These calculated values have been blurred a little, so none is exact

approximate HSE06 gives a nearest-neighbor pair of a hydrogen atom at an interstitial site and a hydrogen interstitial in HfO2 [Pca21] a distance of the 0/-2 level below the conduction band of 2.26 eV.

approximate r2SCAN predicts that interstitially diffusing Cr carrying total charge +3 in GaN [P63mc] (wurtzite, unpaired electrons: 3) has a rate-limiting migration barrier (within the (0 0 1) plane) of 2.19 eV.

approximate HSE06 predicts that W substituting for Mo paired with an extra, interstitial H atom in 2H-MoS2 has a binding energy of the 0 complex of 0.31 eV.

approximate HSE06 gives the Cu_i defect as a nearest neighbour of substitutional N on the O site in α-Al2O3 a binding energy (positive if they attract) (N_O(0) + Cu_i(+1) → N_O–Cu_i(+1)) of 1.39 eV.